Surrogate-model predictions

With surrogate HSE06, we obtain for V_Zr-mediated Zn_Zr diffusion in monoclinic zirconia (space group P21/c) (net charge -6) a migration barrier of 2.16 eV.
Calculations on V_Si-mediated Sn_Si diffusion in 4H-silicon carbide (space group P63mc) (singly positive) with ML-estimated r2SCAN yield a migration barrier of 6.56 eV.
With surrogate r2SCAN, we obtain for Br migration by the vacancy mechanism in Ni (space group Fm-3m) (fcc, on Ni's site, paired with a vacancy of Ni) a migration barrier of 1.2 eV.
With surrogate r2SCAN, we obtain for Si migration by the interstitial mechanism in CaF2 (space group Fm-3m) (fluorite-type, charge +2) a migration barrier of 1.44 eV.
Calculations on interstitial carbon diffusion in α-quartz silica (space group P3221) (doubly negative) with ML-HSE06 yield a migration barrier of 2 eV.
With surrogate r2SCAN, we obtain for Lu migration by the vacancy mechanism in Y2O3 (space group Ia-3) (bixbyite, on Y's site, paired with a vacancy of Y, charge -3) a migration barrier of 3.06 eV.
With ML-estimated HSE06, we obtain for V_Zn-mediated La_Zn diffusion in wurtzite zinc oxide (space group P63mc) (singly negative) a migration barrier of 1.64 eV.
Calculations on interstitial nickel diffusion in tetragonal strontium titanate (space group I4/mcm) (singly positive) with ML-estimated r2SCAN yield a migration barrier of 1.61 eV.